Estimated by a model fitted to DFT

Calculations on arsenic on the titanium site paired with sodium in place of one titanium atom in anatase TiO2 with ML-predicted HSE06 yield an energy lowering upon pairing, As_Ti(+1) + Na_Ti(0) → As_Ti–Na_Ti(+1) of 0.52 eV.
With ML-HSE06, we obtain for Zr at a Ga site next to a vacancy on the Ga site in zinc-blende GaAs a binding energy for all-neutral constituents of 1.62 eV.
With estimated HSE06, we obtain for the C interstitial as a nearest neighbour of the Si vacancy in diamond cubic Si a charge-conserving binding energy for v_Si(0) + C_i(0) → v_Si–C_i(0) of 3.23 eV.
Calculations on an In_Hf substitution paired with yttrium replacing a hafnium atom in monoclinic HfO2 in P21/c with ML-predicted HSE06 yield a binding energy (positive if they attract) (Fermi level at mid-gap) of -0.15 eV.